Machine-learning estimates for real and hypothetical materials:

With ML-r2SCAN, we obtain for Co3 Cu2 Mo5 Nb2 (F-43m) a plasma energy of 2.57 eV. With ML-r2SCAN, we obtain for Cr2 Pt9 Sn1 (P4/mmm) a plasma energy of 3.73 eV. Calculations on Cr2 Sc1 Zn1 (P4/nmm) with an ML model of the bands' velocities (r2SCAN, with PBEsol's spin-orbit correction) yield a Drude plasma frequency calculated with r2SCAN of 2.78 eV. Calculations on Ba4 La2 Rh18 Sc3 Sn4 (Pnma) with ML-r2SCAN yield a plasma energy of 2.08 eV. Calculations on Ca3Ni6Sn5 (Immm) with ML-r2SCAN yield a plasma energy of 3.40 eV. With ML-r2SCAN, we obtain for Ag4 Ca3 Ge6 La1 Ni2 (Pmma) a plasma energy of 3.44 eV. Calculations on Ga1 Sc1 Zn1 (P63mc) with ML-r2SCAN yield a plasma energy of 2.59 eV. Calculations on N9 Sc7 Zr2 (R-3m) with ML-r2SCAN yield a plasma energy of 4.26 eV. Calculations on Ge12 Mg5 Mo5 N40 Ti18 (Fm-3m) with ML-r2SCAN yield a plasma energy of 2.41 eV. Calculations on B1 Sc3 (Imm2) with ML-r2SCAN yield a plasma energy of 2.26 eV. Calculations on Ag1 Au2 Cu1 (I4/mmm) with ML-r2SCAN yield a plasma energy of 8.39 eV. With ML-r2SCAN, we obtain for Cu4Te (I4/m) a plasma energy of 4.83 eV.